ML-r²SCAN gives Pb7C2 (C2/m) a bulk resistivity at room temperature of 56 micro-ohm cm.
ML-r²SCAN gives Ti2HfC (C2/m) a bulk resistivity at room temperature of 55 micro-ohm cm.
ML-r²SCAN gives the iridium lead bismuth sulfide Ir$_{6}$Pb$_{2}$Bi$_{3}$S$_{2}$ (C2/m) a bulk resistivity at room temperature of 86 micro-ohm cm.
ML-r²SCAN predicts that SmY4Al2Ni3 (P6/mmm) has a bulk resistivity at room temperature of 94 micro-ohm cm.
ML-r²SCAN predicts that Cs$_{4}$Cu$_{3}$Ni$_{3}$Te$_{4}$Se$_{4}$ (R3m) has a bulk resistivity at room temperature of 96 micro-ohm cm.
ML-GGA-PBEsol gives intermetallic Rh$_{2}$HfGa (I4/mmm) a bulk resistivity at room temperature of 12.4 micro-ohm cm.
ML-GGA-PBEsol predicts that the yttrium ruthenium arsenide YRu$_{4}$As$_{4}$ (I4$_{1}$/acd) has a bulk resistivity at room temperature of 128 micro-ohm cm.
ML-r²SCAN gives Hf$_{5}$MgScC$_{5}$N$_{2}$ (P3) a bulk resistivity at room temperature of 23.1 micro-ohm cm.
ML-r²SCAN predicts that intermetallic InMg$_{3}$ (Fm-3m) has a bulk resistivity at room temperature of 6.4 micro-ohm cm.
ML-PBEsol+SOC predicts that the iron palladium boride Fe$_{4}$Pd$_{4}$B (I4/mmm) has a bulk resistivity at room temperature of 12.8 micro-ohm cm.
ML-r²SCAN gives SrSc$_{9}$Si$_{4}$N$_{4}$ (P-42$_{1}$c) a bulk resistivity at room temperature of 69 micro-ohm cm.
ML-r²SCAN predicts that Ca$_{2}$DyBiP$_{3}$Pd$_{2}$ (I4$_{1}$md) has a bulk resistivity at room temperature of 40.8 micro-ohm cm.